Task: estimate the ML-r²SCAN result for Zn2TiO4(TeO3) (P2_1).
Answer: ZPE 68.0 meV per atom

Task: estimate the ML-r²SCAN result for intermetallic Co4Au (I4/m).
Answer: ZPE 32.0 meV per atom

Q: What does ML-r²SCAN give for lithium hexafluorophosphate (Immm)?
A: The ZPE is 76 meV per atom.

Q: What does ML-r²SCAN+rVV10 give for Be3PON3 (Cmc21)?
A: The ZPE is 123 meV per atom.

Q: What does ML-r²SCAN give for Rh2S2I3 (C2/c)?
A: The ZPE is 33.4 meV per atom.

Q: What does ML-r²SCAN give for yttrium tritelluride (Pm-3m)?
A: The ZPE is 16.7 meV per atom.

Q: What does ML-r²SCAN+rVV10 give for Sr3Y4O9 (R3)?
A: The ZPE is 51.9 meV per atom.

Task: estimate the ML-r²SCAN result for Ag6SnWS8 (silver tin tungsten sulfide) (P6_3mc).
Answer: ZPE 32.0 meV per atom

Task: estimate the ML-r²SCAN result for Tb2ErFe5O12 (terbium erbium iron oxide) (P1).
Answer: ZPE 62.3 meV per atom

Task: estimate the ML-r²SCAN+rVV10 result for BaAl2Br8 (P2/c).
Answer: ZPE 25.8 meV per atom

Task: estimate the ML-r²SCAN result for yttrium indium oxide (R3c).
Answer: ZPE 58.3 meV per atom

Task: estimate the ML-r²SCAN result for Gd3NI6 (P-1).
Answer: ZPE 22.5 meV per atom

Q: What does ML-r²SCAN+U give for Bi2FeTaO7 (Imma)?
A: The ZPE is 55.5 meV per atom.

Task: estimate the ML-r²SCAN result for ZnAlPS (R3m).
Answer: ZPE 48.8 meV per atom

Q: What does ML-r²SCAN give for AgPbSbS3 (P21/c)?
A: The ZPE is 25.9 meV per atom.

Q: What does ML-r²SCAN+U give for ZnCo3O7 (zinc cobalt oxide) (R-3)?
A: The ZPE is 80 meV per atom.

Q: What does ML-r²SCAN give for Ti3TaN4 (titanium tantalum nitride) (C222)?
A: The ZPE is 69.6 meV per atom.

Task: estimate the ML-r²SCAN+U result for Ba2CuIrPt2F18 (P2_1/c).
Answer: ZPE 52.2 meV per atom

Task: estimate the ML-r²SCAN result for C10H18O4 (P-1).
Answer: ZPE 209 meV per atom

Task: estimate the ML-r²SCAN result for Hf3Ge (hafnium germanide) (I-4).
Answer: ZPE 24.3 meV per atom

Task: estimate the ML-r²SCAN result for Sr2BiNbO6 (strontium bismuth niobium oxide) (P2_1/c).
Answer: ZPE 49.9 meV per atom

Task: estimate the ML-r²SCAN result for GeAs2N (P4/nmm).
Answer: ZPE 44.9 meV per atom

Q: What does ML-r²SCAN+rVV10 give for CdAl2Cl8 (cadmium aluminum chloride) (P2)?
A: The ZPE is 37.6 meV per atom.

Q: What does ML-r²SCAN give for ScBeCH (P63mc)?
A: The ZPE is 119 meV per atom.